Calculated results with some random noise added

HfO2 (Pca21), nearest-neighbor pair of a H_i interstitial and Si on the Hf site; approximate HSE06; (+1/-1) level measured from the valence band maximum 3.95 eV
4H-SiC, As on Si's site next to S on C's site; approximate HSE06; binding energy (positive if they attract) (As_Si(+1) + S_C(0) → As_Si–S_C(+1)) 0.48 eV
α-Al2O3, 1NN complex of a single Si atom replacing Al with a single C atom replacing O; approximate HSE06; stabilization energy of the pair in C_O(0) + Si_Al(+1) → C_O–Si_Al(+1) 0.44 eV
alpha-quartz SiO2 (P3221), K atom at an interstitial site beside Al on the Si site; approximate HSE06; binding energy associated with Al_Si(0) + K_i(+1) → Al_Si–K_i(+1) 0.31 eV